Learned estimates of DFT results for materials that may not exist.

monoclinic As2MoO8 (space group C2/m, No. 12), temperature: 300 | ML-r2SCAN+rVV10 | average LTC at 300 K excluding isotope scattering, from r2SCAN Boltzmann transport calculations 7 W/(m K)
orthorhombic Tl2ThTe3 (space group Pnma, No. 62), at 300 K | ML-r2SCAN+rVV10 | lattice thermal conductivity κl in the absence of isotopic disorder 0.5 W/(m K)
Y2Pd2O7 (space group P42/nmc), at 300 K | ML-r2SCAN | lattice thermal conductivity κl in the absence of isotopic disorder 10 W/(m K)
rhombohedral Sr2LaSbO6 (space group R-3, No. 148), at 300 K | ML-r2SCAN | lattice thermal conductivity κl in the absence of isotopic disorder 1.5 W/(m K)
tetragonal AgCuAsO4 (space group I-4, No. 82), at 300 K | ML-r2SCAN | lattice thermal conductivity κl in the absence of isotopic disorder 1.8 W/(m K)
rhombohedral BaSnV2O8 (space group R3c, No. 161), at 300 K | ML-r2SCAN | lattice thermal conductivity κl in the absence of isotopic disorder 1.3 W/(m K)
monoclinic Y2BaMnO6 (space group P2_1/c, No. 14), at 300 K | ML-r2SCAN+U | lattice thermal conductivity κl in the absence of isotopic disorder 3.0 W/(m K)
Fe2PdO5 (space group C2/c), at 300 K | ML-r2SCAN+U | lattice thermal conductivity κl in the absence of isotopic disorder 11 W/(m K)